Estimates for ideal, clean interfaces

At the estimated r²SCAN+rVV10 level, Pbcn V2C(010) on Pm-3n V3Sb(110) shows an ideal work of separation of 6.15 J/m2. According to estimated r²SCAN+rVV10, TaN(11-20) (P-6m2) with a cubic SmRh(111) overlayer has an ideal work of separation of 3.65 J/m2.